Br6 Li1 Na1 Th1 (P-31c) | ML-r²SCAN+rVV10 shifted to the HSE06 gap | n(E ⊥ c) at 589 nm 1.87
C1 Ge2 La4 (I4/mmm) | ML-r²SCAN+rVV10 | intensity reflection coefficient at 450 nm 42.2 %
Zn(0001) on top of C-terminated antiperovskite-structured Ti3AlC(001) | ML-r²SCAN+rVV10 (remark: this method failed a lab check) | adhesion work (no more than twice the surface energy of the metal) 1.11 J/m^2
Br1 Cl3 H14 N9 (P-1) | ML-r²SCAN+rVV10 shifted to the HSE06 gap | refractive index n (λ → ∞) 1.74
Bi1 Hg3 S6 (P2_1/m) | ML-r²SCAN+rVV10 | DOS at EF 0.280 per eV per atom
Al2 Ca3 Mg8 (C2/m) | ML-r2SCAN | intensity reflection coefficient at 650 nm 72.7 %
Ag1 Al10 Mn3 Ru6 (P3m1) | ML-r2SCAN | absolute value of the spin polarization at EF 0.7 %
Ba5 Cd4 Ho8 O21 (I4/m) | ML-r²SCAN shifted to the HSE06 gap | refractive index along the c axis at 589 nm 2.02
Cr2 F12 Fr1 Na2 Sc1 (P2_1/m) | ML-r²SCAN+U and HSE06 | vibrational part of the static dielectric constant 4.25
rubidium calcium bromide (Pnma) | ML-r²SCAN+rVV10 | estimated logarithmic volume derivative of the minimum direct bandgap -3.79 eV
UPt5Cd2 (P4/mmm) | ML-r2SCAN | C11 233 GPa
Hg1 Li1 Pa1 Zr2 (P4/mmm) | ML-r2SCAN | C11 127 GPa
Au4 Ba2 In1 Zn3 (P-4m2) | ML-r2SCAN | inverse volume compressibility 63 GPa
Co2 O31 P6 Pd4 Ta1 V3 (P-1) | ML-r²SCAN+U | C13 76 GPa
B2 Gd2 O7 Sr1 (I4/mmm) | ML-r²SCAN shifted to the HSE06 gap | zero-frequency electronic birefringence Δn(0) 0.028
Fe1 Mo2 Si4 W4 (C2/m) | ML-r2SCAN | energy width ΔE of the hyperbolic window 0.000 eV
Fe3 Sn4 (C2/m) | ML-r2SCAN | phonon free energy at 50 K 25.9 meV/atom
As1 Cd1 N1 Si1 (Cc), oxygen substitutional on arsenic, in the growth that favours it most | ML-r²SCAN with HSE06 band edges (remark: further charges may be stable) | formation energy (charge +1, Fermi level at VBM) 1.07 eV
orthoenstatite-type magnesium metagermanate, aluminum substitutional on germanium, in the growth that favours it most | ML-r²SCAN with HSE06 band edges (remark: further charges may be stable) | formation energy (charge 0, Fermi level at VBM) 1.88 eV
amorphous B66Sb34 oxide | ML-r²SCAN+rVV10 (remark: a learned potential made the glass) | average bond length 1.689 Å
Cr2 Mn1 O24 P6 Sn3 (P1) | ML-r²SCAN+U | separation of the two highest valence bands in the VBM spin channel 0.616 eV
YMg7TlHg21S30 (P3) | ML-r²SCAN+rVV10 and r²SCAN | longitudinal piezoelectric e constant maximised over direction 0.71 C m⁻²
Ag3 Fe1 Ge4 (P-4) | ML-r2SCAN | tensile modulus 64 GPa
Ho4ZrSc2Ge5Pt2 (P63mc) | ML-r2SCAN | inverse volume compressibility 100 GPa
Au1 Mg1 Rb1 Te2 (Cmme) | ML-r²SCAN + spin-orbit coupling | energy separation of the spin-split valence bands 0.00 meV
La2SiO4Te (Pbcm), neutral Si vacancy, Si-rich | ML-r2SCAN | change in total magnetization 0.00 μB
Ba1 Ir1 O6 Sr3 (R-3c) | ML-PBEsol+U | vibrational part of the static dielectric constant 11.2
Hf1 In2 Mg1 O6 (R3) | ML-r2SCAN | estimated logarithmic volume derivative of the minimum direct bandgap -5.05 eV
SrMgZn2F8 (P-1) | ML-r2SCAN | estimated smallest direct gap 5.40 eV
Ca1 Mg1 S2 (Cm) | ML-r2SCAN | maximum d33 over all directions 16.1 pC/N
Co4 N1 Ni2 (P3_121) | ML-r2SCAN | ε2^inter(1.25 eV) 41.3
digallium tritelluride (Cc), antisite tellurium on the gallium sublattice | ML-r²SCAN+rVV10 with HSE06 band edges (remark: further charges may be stable) | (+/0) CTL below the CBM 1.09 eV